# Output of a DFT surrogate for possibly hypothetical materials

BeMnSe2 [I-42d, No. 122]
functional: ML-r2SCAN0
high-frequency dielectric constant: 5.41

HoGaBr6 [R-3m]
functional: ML-HSE06 hybrid DFT
high-frequency dielectric constant: 3.28